{"formula": "ThMgK₂Se₄", "sg": "P2/m, No. 10", "xc": "ML-r²SCAN + SOC", "spin-splitting parameter α of the conduction band [eV Å]": 0.0000}
{"formula": "PdWTi", "sg": "P4/nmm, No. 129", "xc": "ML-r2SCAN", "volume per atom [Å3/atom]": 15.5}
{"formula": "Fe₄Au₃NdO₁₂", "sg": "Im-3, No. 204", "xc": "ML-r²SCAN+U shifted to the HSE06 gap", "n_∞": 2.52}
{"formula": "Mn₄IrGa", "sg": "Cmmm, No. 65", "xc": "ML-r2SCAN", "Poisson's ratio (μ)": 0.263}